Machine-learning estimates, not calculations

estimated HSE06 predicts that Si migration by the interstitial mechanism in SnO2 [P42/mnm] (rutile, charge 0) has a migration barrier of 0.79 eV.
ML-HSE06 gives the 1NN complex of Nb on the Ga sublattice with the V_N defect in wurtzite GaN [P63mc] (remark: shallow levels aren't counted) a +2/+1 thermodynamic level (from VBM) of 1.63 eV.
ML-predicted HSE06 predicts that a single Se atom replacing O paired with a vacancy left by a missing O atom at nearest-neighbour distance in Hf0.5Zr0.5O2 in hafnia's polar orthorhombic form, with Hf and Zr in alternate (001) planes (remark: shallow levels aren't counted) has a transition level below conduction band (+2/+1) of 1.52 eV.
surrogate HSE06 predicts that Ag in place of one Hf atom next to Na in place of one Hf atom in monoclinic HfO2 (remark: shallow levels aren't counted) has an energy of the -1/-2 transition above the valence band top of 1.05 eV.